Estimated by a model fitted to DFT

{"compound": "anti-ThCr2Si2-type La2BiO2(103) deposited on face-centered cubic Au(110)", "method": "ML-r2SCAN+rVV10", "work per unit area to separate the interface into two free surfaces [J/m²]": 1.5}